Machine-learning estimates, not calculations

ML-predicted HSE06 predicts that the B_Cd substitutional defect and an interstitial Li atom side by side in zinc-blende CdTe (remark: shallow levels aren't counted) has a (+2/0) level measured from the valence band maximum of 1.46 eV. ML-estimated r2SCAN predicts that Mo on the C site paired with a C vacancy in the -2 charge state in SiC (P63mc) (4H) has a migration barrier of 4.31 eV. ML-predicted HSE06 gives the Cd-on-Ga substitution in the first coordination shell of Cl occupying one N site in hexagonal GaN a binding energy (positive if they attract) (Fermi level at mid-gap) of 1.36 eV. estimated HSE06 gives C replacing an O atom next to a Cd_Zr substitution in monoclinic ZrO2 (P21/c) a binding energy at E_F = mid-gap of 3.13 eV.